Properties predicted by machine learning for real and hypothetical materials (not first-principles results)

Formula; Symmetry; Functional; Ionisation energy [eV]
RbCs₂BF₆ (110); Fm3̄m; ML-DFT-r2SCAN; 7.3